Estimates from a network trained on simulations for real and hypothetical materials:

Calculations on MnHfWO<sub>7</sub> (space group P-3) with ML-r²SCAN+U+rVV10 yield a B<sub>0</sub> of 63 GPa.